A fitted model's guesses for real and hypothetical materials (not first-principles results).

Crystal	Symmetry	Case	Method	Remark	Result
tetragonal CH₃GdO₇S	P4₁, tetragonal	-	ML-r2SCAN+rVV10	-	electron effective mass m* 28 m0
TcNiSi2	P21/m	(10-1) surface	ML-r2SCAN	-	electron work function 4.69 eV
amorphous 32.5Al₂O₃–51.7SiO₂–15.9ZrO₂ (mol%)	-	-	ML-r2SCAN+rVV10	a learned potential made the glass	Young's modulus E 103 GPa
monoclinic Ba₂InPaS₆	P2₁/c, monoclinic	-	ML-r2SCAN	without LO-TO splitting	highest optical phonon frequency at Γ 378 cm-1
amorphous 81.7SrO–10.1La₂O₃–8.3Al₂O₃ (mol%)	-	-	ML-r2SCAN with HSE06's shift	a learned potential made the glass; this method failed a lab check	predicted Tauc gap 4.29 eV
rhombohedral Ca₂LiSr	R3m, rhombohedral	neutral vacant Ca site (VCa), Ca-rich	ML-r2SCAN+rVV10	-	E_f 0.97 eV
NbAl3 on Cd2SeTe(001)	-	-	ML-r2SCAN	-	specific interfacial energy 1.10 J/m^2
γ′-Cu₃Al (001)/SiC (100) (F4̄3m) interface	-	-	ML-r2SCAN+rVV10 with HSE06 band edges	this method failed a lab check	n-type Schottky barrier 0.57 eV
KGaGeS4	P21	S migration by the vacancy mechanism, charge: -2, path: the easiest	ML-r2SCAN+rVV10 on a learned potential's paths	-	migration barrier Em 0.75 eV
monoclinic Cu₂SiS₃ (010) on a trigonal Pr₂O₃ (0001) substrate	-	-	ML-r2SCAN+rVV10 with HSE06 band edges	4f levels left out	valence band offset (film relative to the substrate) 2.23 eV
rhombohedral CaTiO₃(101̄4) surface	R3̄, rhombohedral	-	ML-r2SCAN	-	surface energy σ 0.89 J/m^2
Y on H-terminated diamond(110)	-	-	ML-r2SCAN	-	specific interfacial energy 0.04 J/m^2